Approximate values from a learned model:

formula & space group & functional & result \\
\hline
ZnNiSbPt$_{3}$ & C2/m & ML-r2SCAN meta-GGA & plasma energy ħω_p 4.3 eV \\
La$_{2}$Ni$_{3}$ZnAs$_{4}$ & P-4m2 & ML-r2SCAN meta-GGA & plasma energy ħω_p 3.2 eV \\
Y$_{6}$PdAu$_{3}$ & P2$_{1}$/c & ML-r2SCAN meta-GGA & plasma energy ħω_p 1.7 eV \\
Y8Rh5C12 & C2/m & ML-r2SCAN meta-GGA & plasma energy ħω_p 2.1 eV \\
La$_{4}$GaSiN & Cmcm & ML-r2SCAN meta-GGA & plasma energy ħω_p 1.4 eV \\
Nb$_{2}$Cu$_{2}$F & P4/mbm & ML-r2SCAN meta-GGA & plasma energy ħω_p 3.3 eV \\
Sr$_{3}$Cu$_{3}$Si$_{3}$As$_{6}$Ir$_{4}$Rh$_{3}$ & Pmm2 & ML-r2SCAN meta-GGA & plasma energy ħω_p 3.4 eV \\
V2NiSi & Amm2 & ML-r2SCAN meta-GGA & plasma energy ħω_p 2.9 eV \\
Sr$_{8}$MgGa$_{2}$ & C2/m & ML-r²SCAN, from the Fermi surface & average plasma frequency ω$_{p}$ 1.5 eV \\
TlNi2Se2 & P63/m & ML-r2SCAN meta-GGA & plasma energy ħω_p 2.0 eV \\
HfCo$_{2}$SiP & Cmcm & ML-r2SCAN meta-GGA & plasma energy ħω_p 3.1 eV \\
ordered Mg$_{0.5}$Zn$_{0.5}$ & Pm-3m & ML-r2SCAN meta-GGA & plasma energy ħω_p 9.2 eV \\
In7Sn5Bi & Cm & ML-r2SCAN meta-GGA & plasma energy ħω_p 5.1 eV \\
Ba$_{14}$Sc$_{21}$TaNi$_{3}$F$_{14}$ & P-6m2 & ML-r2SCAN meta-GGA & plasma energy ħω_p 1.4 eV \\
ordered Zn$_{0.5}$Mg$_{0.5}$Bi & I4/mmm & ML-r²SCAN, from the Fermi surface & average plasma frequency ω$_{p}$ 5.5 eV \\
MnRhCuZn & I-4m2 & ML-r²SCAN, from the Fermi surface & average plasma frequency ω$_{p}$ 3.6 eV \\
La$_{2}$NbCu$_{5}$Si & P4/nmm & ML-r2SCAN meta-GGA & plasma energy ħω_p 3.1 eV \\
RhPd$_{3}$Si$_{2}$ & Pn-3m & ML-r2SCAN meta-GGA & plasma energy ħω_p 3.8 eV \\
TiPt$_{3}$Al$_{2}$ & P-3m1 & ML-r2SCAN meta-GGA & plasma energy ħω_p 3.8 eV \\
AlFeAg$_{3}$Au$_{12}$ & Pnma & ML-r2SCAN meta-GGA & plasma energy ħω_p 4.8 eV \\
Pd$_{7}$AgAs$_{2}$ & I4/mmm & ML-r2SCAN meta-GGA & plasma energy ħω_p 4.6 eV \\
La4SnTeSe2 & P4/mbm & ML-r²SCAN+rVV10 & plasma energy ħω_p 3.2 eV \\
CaSc$_{2}$Ni & P2$_{1}$/m & ML-r2SCAN meta-GGA & plasma energy ħω_p 2.2 eV \\
Ca$_{2}$RhO$_{4}$ & I4$_{1}$/acd & ML-r2SCAN meta-GGA & plasma energy ħω_p 1.8 eV \\